# Estimates from a network trained on simulations for real and hypothetical materials (not simulated directly)

[ML-r2SCAN] hexagonal trisodium arsenide (Na3As) (space group No. 194), (0001)-oriented surface, from the bulk band edges: ionization energy = 2.76 eV
[ML-HSE06] (100)-oriented monoclinic C13H9NOS surface (space group No. 4), from the bulk band edges: ionization energy = 5.55 eV
[ML-r2SCAN] monoclinic calcium tetraborate (CaB4O7) (space group No. 15), (11-1)-oriented surface, from the bulk band edges: ionization energy = 7.27 eV
[ML-HSE06] Bi2Mg7O10 (space group P21), (111) surface, from the bulk band edges: ionization energy = 4.98 eV
[ML-HSE06] (100)-oriented tetragonal Bi2OS2 surface (space group No. 129), from the bulk band edges: ionization energy = 5.26 eV
[ML-r2SCAN+rVV10] (-221)-oriented triclinic SnK4GeSe6 surface (space group No. 1), from the bulk band edges: ionization energy = 4.86 eV
[ML-HSE06] Bi6Se2O15 (space group Ccc2), (010) surface, from the bulk band edges: ionization energy = 7.40 eV
[ML-r2SCAN+U] (010)-oriented monoclinic SSnP2O8 surface (space group No. 11), from the bulk band edges: ionization energy = 8.52 eV
[ML-r2SCAN] RaCrO4 (space group Pnma), (210) surface, from the bulk band edges: ionization energy = 7.77 eV
[ML-r2SCAN+U] (010)-oriented triclinic CdNi2Nb2O8 surface (space group No. 2), from the bulk band edges: ionization energy = 6.76 eV
[ML-r2SCAN+U] Zn2CrMoO6 (space group C2/c), (010) surface, from the bulk band edges: ionization energy = 5.55 eV
[ML-r2SCAN+rVV10] (201)-oriented monoclinic USr2Tl3Se6 surface (space group No. 12), from the bulk band edges: ionization energy = 4.80 eV
[ML-HSE06] In2GeCl6 (space group Fm-3m), (110) surface, from the bulk band edges: ionization energy = 6.97 eV
[ML-HSE06] (100)-oriented orthorhombic FeBa2SbS5 surface (space group No. 62), from the bulk band edges: ionization energy = 6.13 eV
[ML-r2SCAN] (10-14)-oriented rhombohedral Ta2EuPrO8 surface (space group No. 160), from the bulk band edges (remark: 4f levels left out): ionization energy = 6.60 eV
[ML-HSE06] Au2(ZrN2)3 (space group R-3c), (01-12) surface, from the bulk band edges: ionization energy = 5.40 eV
[ML-HSE06] monoclinic chromium tritelluride (CrTe3) (space group No. 14), (100)-oriented surface, from the bulk band edges: ionization energy = 5.24 eV
[ML-HSE06] (101)-oriented tetragonal Ga2MgSiP4 surface (space group No. 82), from the bulk band edges: ionization energy = 5.41 eV
[ML-r2SCAN] (111)-oriented orthorhombic Ca2BN2H surface (space group No. 62), from the bulk band edges: ionization energy = 4.28 eV
[ML-r2SCAN] (110)-oriented cubic Fr2B12H12 surface (space group No. 202), from the bulk band edges: ionization energy = 7.35 eV
[ML-r2SCAN+U] Zn2In10Ni3O25 (space group C2/c), (100) surface, from the bulk band edges: ionization energy = 6.40 eV
[ML-r2SCAN] CuRa4O5 (space group C2/m), (60-1) surface, from the bulk band edges: ionization energy = 2.68 eV
[ML-r2SCAN+rVV10] (10-1)-oriented monoclinic AgNdBaSe3 surface (space group No. 11), from the bulk band edges (remark: 4f levels left out): ionization energy = 3.60 eV
[ML-HSE06] (001)-oriented tetragonal InCd2FrSe4 surface (space group No. 121), from the bulk band edges: ionization energy = 4.00 eV
[ML-r2SCAN] (210)-oriented cubic Bi8NiCa3O24 surface (space group No. 198), from the bulk band edges: ionization energy = 6.64 eV
[ML-HSE06] InPS4 (space group P-1), (010) surface, from the bulk band edges: ionization energy = 7.02 eV
[ML-r2SCAN+rVV10] (001)-oriented tetragonal Ca4As2O surface (space group No. 139), from the bulk band edges: ionization energy = 3.78 eV
[ML-r2SCAN] (20-1)-oriented triclinic C14H28N2O8 surface (space group No. 2), from the bulk band edges: ionization energy = 6.00 eV
[ML-r2SCAN+rVV10] Ca2Ge2SbP3 (space group C2), (001) surface, from the bulk band edges: ionization energy = 3.94 eV
[ML-r2SCAN+rVV10] (210)-oriented orthorhombic Sn3Te2Se surface (space group No. 62), from the bulk band edges: ionization energy = 4.56 eV
[ML-r2SCAN] (001)-oriented orthorhombic Be3K2S4 surface (space group No. 72), from the bulk band edges: ionization energy = 2.71 eV
[ML-HSE06] (101)-oriented tetragonal ZnCu2Ni2O2Cl2 surface (space group No. 139), from the bulk band edges: ionization energy = 6.05 eV